intermetallic Ti3PtAl4 (space group No. 146) by ML-r2SCAN => position of the reflectivity dip 437 nm
intermetallic BiPd5Ag2 (space group No. 139) by ML-r2SCAN => position of the reflectivity dip 526 nm
intermetallic MgHfIn (space group No. 194) by ML-r2SCAN => position of the reflectivity dip 505 nm
Ge4CuScN2 (space group P-6m2) by ML-r2SCAN => position of the reflectivity dip 527 nm
intermetallic MgMnCu6 (space group No. 164) by ML-r2SCAN => position of the reflectivity dip 479 nm
intermetallic ZnInCo2Ir (space group No. 129) by ML-r2SCAN => position of the reflectivity dip 465 nm
Ca4Al2Zn3Cu4Pd3 (space group No. 160) by ML-r2SCAN => position of the reflectivity dip 426 nm
MnGe (space group P213) by ML-r2SCAN => position of the reflectivity dip 484 nm